Neural-network predictions for real and hypothetical materials.

We ran ML-r²SCAN with HSE06 band edges on P on Si's site in Ca3Al3NbSi2O14 [P321] (remark: further charges may be stable) and found that its ε(+/0) − E_v is 4.5 eV.